crystal; method; remark; energy per unit area required to separate the layers [J/m²]
bilayer TaFeTe3; ML-r2SCAN+rVV10; this method failed a lab check; 0.334